Estimated by a model fitted to DFT

Crystal & Symmetry & Case & Functional & Remark & Result \\
\hline
diamond cubic Si & Fd$\bar{3}$m & complex of Co at an interstitial site and substitutional P (Co$_\text{i}$–P$_\text{Si}$) & estimated HSE06 & shallow levels aren't counted & E(+1/0) - E$_{VBM}$ 0.85 eV \\
β-Si$_3$N$_4$ & P6$_3$/m & complex of Ti on the Si site and Sn on the Si site (TiSi–SnSi) & estimated HSE06 & shallow levels aren't counted & E(-1/-2) - E$_{VBM}$ 4.51 eV \\
antiferrodistortive SrTiO$_3$ & - & complex of a missing O atom and Se on the O site (VO–SeO) & estimated HSE06 & shallow levels aren't counted & E(+8/+6) - E$_{VBM}$ 0.56 eV \\
3C-GaP & - & complex of Zn on the Ga site and Cl on the P site (ZnGa–ClP) & ML-predicted HSE06 & shallow levels aren't counted & E(+1/0) - E$_{VBM}$ 1.8 eV \\
alpha-quartz SiO2 & P3221 & Ca on Si's site next to N on O's site & estimated HSE06 & shallow levels aren't counted & E(0/-1) - E$_{VBM}$ 3.13 eV \\
anatase (TiO$_2$) & - & complex of Ni at an interstitial site and Co at an interstitial site (Ni$_\text{i}$–Co$_\text{i}$) & ML-HSE06 & shallow levels aren't counted & E(+3/+2) - E$_{VBM}$ 2.66 eV \\
HfO2 & Pca21 & Si on O's site next to Zr on Hf's site & ML-predicted HSE06 & shallow levels aren't counted & E(+6/+4) - E$_{VBM}$ 2.32 eV \\
monoclinic Ga$_2$O$_3$ & - & complex of a missing O atom and Ca on the Ga site (VO–CaGa) & estimated HSE06 & shallow levels aren't counted & E(+1/-1) - E$_{VBM}$ 3.27 eV \\